Throughout this document, values are a machine-learned model's estimates of what the named functional would produce, not calculations or measurements. Some random noise has been added.

Within the ML-estimated r2SCAN approximation, the relaxed work of separation for Cu(111) on TaN(11-20) (ε-TaN structure) with 3.8e14 Cr atoms per square centimetre trapped beneath the film (remark: not checked against measurements) takes the value 1.08 J/m².
[ML-estimated r2SCAN] The impurity-modified work of separation for the NiAl(110)/fluorite-type ThO2(111) interface after the addition of 13.7 F atoms per square nanometre (remark: not checked against measurements) is about 0.7 J/m2.
ML-estimated r2SCAN predicts the work of separation after relaxation for the Au(001)/NiGe(011) (MnP structure) stack with H at a dose of 5.6e14 cm^-2 between the layers (remark: not checked against measurements) to be about 1.38 J/m2.
The value we adopt for the ML-estimated r2SCAN impurity-modified work of separation of Pt(001) deposited over Si at an areal density of 7.0 nm^-2 on SrF2(111) (fluorite structure) (remark: not checked against measurements) is about 0.2 J/m2.
Within ML-estimated r2SCAN+rVV10, the relaxed adhesion energy (work per area to split the interface, minimized over which surface keeps the impurity) for Rh(001) on corundum-type Ga2O3(11-20) with C at 2.6 atoms per nm² where the two meet (remark: this method failed a lab check: a work of adhesion's change between two substrates) comes to about 1.5 J/m².
Method: ML-estimated r2SCAN; property: relaxed interfacial work of separation; structure: an interface holding 10.4 Zr atoms per square nanometre between Ag(111) and α-MoB-type WB(112) (remark: not checked against measurements); value: 2.2 J/m2.
ML-estimated r2SCAN+rVV10 predicts the film-substrate work of separation (including relaxation, with the impurity remaining on the surface where it is more stable) for an interface holding 5.8 atoms/nm² of Cl between Pd(001) and SnO2(110) (rutile structure) (remark: this method failed a lab check: a work of adhesion's change between two substrates) to be 0.7 J/m².
According to ML-estimated r2SCAN, the relaxed separation work for a layer of Sc(0001) on a substrate of B-ended aluminium diboride-type ZrB2(0001) with 1.6 Zr atoms per square nanometre sandwiched between them (remark: not checked against measurements) equals about 6.1 J/m2.
Here the work of separation after relaxation for an interface holding C at an areal density of 2.6 nm^-2 between Ru(0001) and HfO2(001) (tetragonal zirconia structure) (remark: this method failed a lab check: a work of adhesion's change between two substrates) is given by ML-estimated r2SCAN+rVV10 as about 1.8 J/m².
This section concerns Re(0001) on rutile-type TiO2(101) with 6.0 S atoms per square nanometre trapped beneath the film (remark: this method failed a lab check: a work of adhesion's change between two substrates), whose interfacial work of separation (both surfaces relaxed, impurity retained by the one that binds it more strongly) in ML-estimated r2SCAN+rVV10 is about 0.6 J/m2.
Based on ML-estimated r2SCAN, the work of separation for an interface holding Cl at a dose of 4.1e14 cm^-2 between Pd(001) and rock salt-type NbN(001) (remark: not checked against measurements) is estimated at 0.2 J/m².
ML-estimated r2SCAN predicts the relaxed work of separation for the interface between Cu(001) and rock salt-type NbC(110) containing 9.7 atoms/nm² of B (remark: not checked against measurements) to be 2.5 J/m2.
